* CoPoCl4 [Pmn21]: ML-r2SCAN+U mean electron mass 4.1 m_e
* AgZn2FeSe4 [I-42m]: ML-r²SCAN mean electron mass 3.7 m_e
* lanthanum fluoroselenide [P4/nmm]: ML-r²SCAN mean electron mass 0.44 m_e
* Na4ZnTeO6 [C2]: ML-r²SCAN mean electron mass 0.41 m_e
* Ca2AlF7 [Pmn21]: ML-r2SCAN+rVV10 mean electron mass 0.60 m_e
* CaBiO2Br [P21]: ML-r²SCAN mean electron mass 0.98 m_e
* HgCdAsBr [R32]: ML-r2SCAN+rVV10 mean electron mass 0.232 m_e
* FeAsS3 [C2/m]: ML-r2SCAN+rVV10 mean electron mass 3.4 m_e